Machine-learning estimates, not calculations

- HfRu(110) on Pt$_2$Si(101): ML-estimated r2SCAN+rVV10 work of separation 3.62 J/m²
- TaO$_2$(101) on Mg$_2$GeO$_4$(111): ML-estimated r2SCAN+rVV10 (remark: this method failed a lab check: work of separation) work of separation 3.06 J/m²